Estimates, from a fitted model

Each compound, then its ML-estimated hardness [gigapascals]
Eu2Ge2O7 is 8.1
Ti3(FeO3)4 is 8.8
Hf1.9Ni2Sn1.1 is 9.8
Mn8Cu5 is 4.19
Sm2EuTe4 is 1.71
Ta0.9W0.1N is 26.6
Gd0.15Li0.85 is 0.320
CaBVO5 is 6.6
Lu(FSi)2 is 6.8
La6Ga10TeO26 is 8.2
hexagonal FeBi (P6_3/mmc) is 2.21
Ti0.27Al0.73N is 25.1
Co2WB4 is 14.2
LuFeGe is 6.2
Eu2Pt5 is 3.62
CeAl7GaAu3 is 5.9
CaGeSb4 is 2.56
GdOs1.43Ge1.57C is 5.7
FeGeNiRu is 4.51
Ti0.2V0.8C is 35.1
SrGePtAu is 3.11
MnAsS is 3.38
Ti2B3 is 29.5
VBS is 9.1
Hf2ZrMnRh2Al3 is 8.1
TlPS2 is 0.55
GdN2 is 10.1
KTiPd is 1.74
Ge3Au5 is 2.44
Cd3S2Br2 is 0.76
CeEuCuSe3 is 1.99
ReMo2 is 6.5